Estimated by a model fitted to DFT

ML-predicted r²SCAN+rVV10 run on cubic LuNiSb(110) with a hexagonal cobalt(0001) overlayer (remark: this method failed a lab check: work of separation) finished: work of interfacial separation = 2.89 J m-2